Learned estimates of DFT results:

Compound, Method, Remark, Interfacial work of separation [J m-2]
YSe(100) on a TeO₃(011̄2) substrate, ML-r²SCAN+rVV10, this method failed a lab check, 5.29
Fm-3m CoSi2(110) on F-43m BeS(110), ML-r²SCAN+rVV10, this method failed a lab check, 0.84
P4/mmm MnGa(101) on P63/mmc MoSe2(0001), ML-r²SCAN+rVV10, this method failed a lab check, 0.62
NdTe(100) on a ScSi₂(010) (Cmcm) substrate, ML-r²SCAN+rVV10, this method failed a lab check, 1.91
"Hf₂Te(001) on a CaS(100) substrate, lattice match 2", ML-r²SCAN+rVV10, this method failed a lab check, 0.52
ZrSe₂(0001) on an InGaAs₂(100) [zincblende (110)] substrate, ML-r²SCAN+rVV10, this method failed a lab check, 0.24
P-6m2 TaN(11-20) on Fd-3m ScNi2(110), ML-r²SCAN+rVV10, this method failed a lab check, 4.24
Ga₇Te₁₀(011̄2) on a HoMg(110) substrate, ML-r²SCAN+rVV10, this method failed a lab check, 1.91
Pnma CaTiO3(010) on P63/mmc Ru(0001), ML-r²SCAN+rVV10, this method failed a lab check, 2.18
Fm-3m NbN(100) on F-43m ZnTe(110), ML-r²SCAN+rVV10, this method failed a lab check, 0.73
P(010) on a CoPt(001) substrate, ML-r²SCAN+rVV10, this method failed a lab check, 2.54
I-42m Cu2ZnGeSe4(001) on Pbca PdS2(001), ML-r²SCAN+rVV10, this method failed a lab check, 0.56
Im-3m Fe(110) on Fm-3m Au(111), ML-r²SCAN+rVV10, this method failed a lab check, 3.47
Mg(0001) on an AgAlO₂(101̄0) substrate, ML-r²SCAN+rVV10, this method failed a lab check, 1.59
YP(100) on an YB₁₂(110) substrate, ML-r²SCAN+rVV10, this method failed a lab check, 1.83
Pt(100) on a HgF₂(111) substrate, ML-r²SCAN+rVV10, this method failed a lab check, 1.37
Ag(100) on a CuInSe₂(110) substrate, ML-r²SCAN+rVV10, this method failed a lab check, 1.04
Ta₂N(112̄1̄) on an Y₂SiO₅(201̄) substrate, ML-r²SCAN+rVV10, this method failed a lab check, 1.76
MgCl₂(0001) on an AlGaAs₂(001) [zincblende (100)] substrate, ML-r²SCAN+rVV10, this method failed a lab check, 0.21
"R-3m Sr3V2O8(0001) on Im-3m W(100), fit 4", ML-r²SCAN+rVV10, this method failed a lab check, 1.70
Mo₅Si₃(110) on a Si₂CN₄(100) substrate, ML-r²SCAN+rVV10, this method failed a lab check, 1.97
RuAl(110) on a LiPb(112̄0) substrate, ML-r²SCAN+rVV10, this method failed a lab check, 2.26
Cu₂MgSiS₄(010) on a Sb₂Te₃(0001) substrate, ML-r²SCAN+rVV10, this method failed a lab check, 0.28
PdSe(001) on a Hf₅Si₃(101̄0) substrate, ML-r²SCAN+rVV10, this method failed a lab check, 3.71
"Y₂C₃(100) on a TlInSe₂(100) substrate, lattice match 2", ML-r²SCAN+rVV10, this method failed a lab check, 1.23
F-43m BAs(110) on Imma Zn2SnO4(001) [spinel (100)], ML-r²SCAN+rVV10, this method failed a lab check, 1.59
YB₄(100) on an In(001) substrate, ML-r²SCAN+rVV10, this method failed a lab check, 1.98
MgO(100) on a WS₂(0001) substrate, ML-r²SCAN+rVV10, this method failed a lab check, 0.42
Ir₂Si(010) on a CaCrO₄(100) substrate, ML-r²SCAN+rVV10, this method failed a lab check, 1.04
PbF₂(111) on a GaAs(110) substrate, ML-r²SCAN+rVV10, this method failed a lab check, 0.70
BiOF(001) on a MgTe(112̄0) substrate, ML-r²SCAN+rVV10, this method failed a lab check, 0.53
LiPd(0001) on an AgAlS₂(110) substrate, ML-r²SCAN+rVV10, this method failed a lab check, 1.62